Within ML-r2SCAN+rVV10 with HSE06 band edges, monolayer antimonene on Ta(100) (remark: this method failed a lab check) is found to have an n-type Schottky barrier of 1.18 eV.